Neural-network predictions for real and hypothetical materials.

With ML-HSE06 with spin–orbit coupling, we obtain for the interface of InₓGa₁₋ₓP (x = 0.4375) with GaAs₁₋ₓPₓ (x = 0.0625) on a (001) GaAs substrate (remark: this method failed a lab check) a conduction band discontinuity ΔEc (positive if higher in GaAs₀.₉₃₇₅P₀.₀₆₂₅) of -0.2 eV. Calculations on InP0.125Sb0.875/Cd0.875Mg0.125S0.1875Te0.8125 on AlP0.6875Sb0.3125(001) with ML-HSE06 with spin–orbit coupling (remark: this method failed a lab check) yield a conduction band discontinuity ΔEc (positive if higher in Cd₀.₈₇₅Mg₀.₁₂₅S₀.₁₈₇₅Te₀.₈₁₂₅) of 0.2 eV. Calculations on the interface of In₀.₉₃₇₅Ga₀.₀₆₂₅As₀.₄₃₇₅P₀.₅₆₂₅ with GaAs on a (110) InP substrate with ML-HSE06 with spin–orbit coupling (remark: this method failed a lab check) yield a conduction band discontinuity ΔEc (positive if higher in GaAs) of -0.1 eV. Calculations on the interface of MgS with Al₀.₇₅Ga₀.₂₅As₀.₅P₀.₅ on a (001) GaAs substrate with ML-HSE06 with spin–orbit coupling (remark: this method failed a lab check) yield a conduction band discontinuity ΔEc (positive if higher in Al₀.₇₅Ga₀.₂₅As₀.₅P₀.₅) of -0.4 eV.